Surrogate-model predictions

{"formula": "SiC", "sg": "F-43m", "case": "N hopping via vacancies, 3C, on C's site, paired with a vacancy of C, charge -1", "xc": "ML-estimated HSE06", "migration barrier [eV]": 3.78}
{"formula": "zinc-blende AlAs", "case": "diffusing W interstitials in the +4 charge state", "xc": "estimated r2SCAN", "migration energy [eV]": 2.04}
{"formula": "Sc2O3", "case": "diffusing Pd interstitials in charge state 0, bixbyite", "xc": "ML-r2SCAN", "hopping barrier for long-range diffusion [eV]": 0.93}